Calculated results with some random noise added

Task: estimate the approximate HSE06 result for the La_Hf-Nb_Hf complex in baddeleyite-type HfO2.
Answer: thermodynamic -1/-2 level above the valence band 4.82 eV

Q: What does approximate HSE06 give for Ga substituting for As and substitutional Si on the As site side by side in zinc-blende GaAs?
A: The transition level above valence band (0/-1) is -0.12 eV.

Q: What does approximate HSE06 give for S substituting for C with interstitial C as its nearest neighbour in 4H-SiC (remark: S_C–C_i(+3) is lower with its parts further apart; the host may rearrange around S_C–C_i(+3); S_C–C_i(+2) is lower with its parts further apart)?
A: The +3/+2 charge-state transition energy above the VBM is 0.74 eV.

Q: What does approximate HSE06 give for a nearest-neighbor pair of interstitial O and Hf substituting for Zr in monoclinic ZrO2?
A: The (+2/0) level measured from the valence band maximum is 0.39 eV.

Q: What does approximate HSE06 give for the Sc_Hf substitutional defect with the N-on-O substitution as its nearest neighbour in HfZrO4 (Pc) (an ordered alloy)?
A: The transition level above valence band (+3/+2) is 1.61 eV.

Q: What does approximate HSE06 give for a nearest-neighbor pair of a V_Al vacancy and a Si_Al substitution in θ-Al2O3 (remark: the host may rearrange around Si_Al–v_Al(-1))?
A: The thermodynamic -1/-2 level above the valence band is 2.14 eV.

Q: What does approximate HSE06 give for N on O's site next to N on O's site in α-quartz SiO2 (remark: the host may rearrange around N_O–N_O(0); N_O–N_O(0) may not be converged)?
A: The thermodynamic charge transition level (+1/0) from the valence band is 2.46 eV.

Q: What does approximate HSE06 give for an extra, interstitial fluorine atom beside carbon at a nitrogen site in wurtzite GaN (remark: C_N–F_i(+1) can rearrange into a lower defect; the host may rearrange around C_N–F_i(+1); C_N–F_i can rearrange into a lower defect)?
A: The energy of the +1/0 transition above the valence band top is 1.18 eV.